ML-DFT (r2SCAN) predicts that ZnCuIr₂Sc₄ (R-3m, #166) has a smallest principal Drude plasma energy ħω_p of 4.45 eV.
ML-r2SCAN+rVV10 shifted to the HSE06 gap predicts that FeMnLiO₄ (Imma, #74) has a photovoltaic efficiency limit of a 0.5 μm film from direct optical transitions of 3.4 %.
ML-DFT (r2SCAN) gives Ca2Ni4PtGe3 (P-4m2) an ε_2^inter(2 eV) of 13.8.
ML-r2SCAN + spin-orbit coupling gives Tl₆O₂Se (P31m, #157) an E_g (r2SCAN+SOC) of 0.84 eV.
ML-r2SCAN+rVV10 gives Ga₂Al₃Ba₅Se₂₀ (P-3m1, #164) (T = 300 K) a lattice thermal conductivity along the c axis of 0.69 W/(m K).
ML-r2SCAN shifted to the HSE06 gap predicts that IrTiCa₄O₈ (Cmmm, #65) has an α_direct at λ = 589 nm of 0.9 per μm.
ML-DFT (r2SCAN) gives AuZnCaSi₂ (I-4m2, #119) a lightness (L*) of 72.0.
ML-r2SCAN+U gives Cu₆CoV₃Li₂O₁₁ (P1, #1) a mean phonon frequency of 341 cm⁻¹.
ML-r2SCAN+rVV10 and r2SCAN gives Mg₅Se₄O (Immm, #71) a polaron binding energy for holes of 98 meV.
ML-r2SCAN+rVV10 predicts that Ag₄Sb₃S₈ (R-3m, #166) has an ε_2^inter(1.5 eV) of 1.91.
ML-DFT (r2SCAN) predicts that CuPt₃Mn₂ (Pmmm, #47) has an ω_p,max of 4.98 eV.
ML-DFT (r2SCAN) gives AgCdF₇ (Pnma, #62) a predicted dE_g^dir/d ln V of 0.45 eV.
ML-DFT (r2SCAN) gives TcMo₄SiB₂ (Amm2, #38) a smallest principal Drude plasma energy ħω_p of 3.51 eV.
ML-DFT (r2SCAN) gives TiTa₅GdSi₁₂ (P4/nmm, #129) a volume dependence of the magnetic moment, ∂ln m/∂ln V of 0.28.
ML-DFT (r2SCAN) gives Sn3(PO4)F3 (I-42d) a largest thin-film piezoelectric coefficient e_31,f of 0.96 C/m².
ML-DFT (r2SCAN) gives PbCu16In15Se32 (I-4) a cohesive energy of 3.36 eV/atom.
ML-DFT (r2SCAN) gives a neutral C vacancy in Hf₅B₂CTe₂ (R-3m, #166) (C-rich limit) a formation energy before relaxation of 2.93 eV.
ML-r2SCAN+rVV10 gives TiInLiTe₄ (I-4, #82) (T = 300 K) a lattice thermal conductivity κ_L of 1.80 W/(m K).
ML-r2SCAN+U gives Cu₂NaC₂ (C2/m, #12) a largest atomic magnetic moment of 0.244 μB.
ML-DFT (r2SCAN) predicts that ZnAgYP₂ (P3m1, #156) (T = 300 K) has a C_V per unit volume of 1.99 MJ/(m³ K).
ML-DFT (r2SCAN) gives MnNi2Au (R-3m) a volume dependence of the magnetic moment, ∂ln m/∂ln V of 0.50.
ML-DFT (r2SCAN) gives Sr₃Dy (Fm-3m, #225) a λ at the reflectance dip of 495 nm.
ML-r2SCAN+rVV10 gives In₂Sr₄Te₂Se₅ (P4/mbm, #127) a F_vib(200 K) of -14.7 meV per atom.
ML-DFT (r2SCAN) gives Pt₂Cr₄SrBa₃ (Pmm2, #25) a crystallographic density D_x of 6.36 g/cm³.